Estimates, from a fitted model

For each compound: ML-estimated total thermal conductivity [W/(m K)]; ML-estimated volume per atom V₀ [Å³]
Zn3Ir: 25 14.08
Na8SiS6: 1.5 22.0
Ca9Al8AsP13: 2.9 22.0
Pr0.85La0.15B5.87: 72 10.21
Ti0.97Zr0.03S2: 5.4 19.30
CsP4H3Br4O4: 1.3 22.1
Rb15ZnSn4Sb11: 0.64 41.3
BaMgSb0.9Bi0.1F: 2.2 26.0